Machine-learning estimates, not calculations

Crystal	Symmetry	System	Theory	Result
hexagonal La2O3	-	Se interstitial carrying total charge +2	estimated r2SCAN	migration barrier 1.28 eV
zinc-blende AlAs	-	Zr in interstitial configuration with charge +2	estimated HSE06	kinetic barrier to long-range diffusion 1.88 eV
Al2O3	-	Ta_int carrying total charge +3, θ-phase	ML-predicted r2SCAN	migration barrier 1.69 eV
GeO2	P42/mnm	interstitial W diffusion, rutile, charge +2	surrogate HSE06	hopping barrier for long-range diffusion 1.6 eV
ZrO2	-	interstitial Pd [0], tetragonal	ML-predicted r2SCAN	kinetic barrier to long-range diffusion 1.35 eV
4H-SiC	-	vacancy-assisted Ca on Si sites (with V_Si), q = -4	ML-HSE06	hopping barrier for long-range diffusion 4.01 eV
ZnSe	-	Zn-site Sc with an adjacent Zn vacancy carrying total charge -1, zinc-blende	surrogate r2SCAN	migration enthalpy 1.46 eV